Machine-learning estimates, not calculations

{"formula": "SiC", "sg": "P63mc", "case": "Mo migration by the vacancy mechanism, 4H, on Si's site, paired with a vacancy of Si, charge +2", "xc": "estimated HSE06", "migration barrier [eV]": 5.81}
{"formula": "ZrO2", "sg": "P21/c", "case": "migration of interstitial Ti, monoclinic, charge +3", "xc": "estimated r2SCAN", "migration barrier [eV]": 2.4}
{"formula": "YOF", "sg": "R-3m", "case": "Br_i in charge state -1, rhombohedral", "xc": "ML-HSE06", "kinetic barrier to long-range diffusion [eV]": 1.23}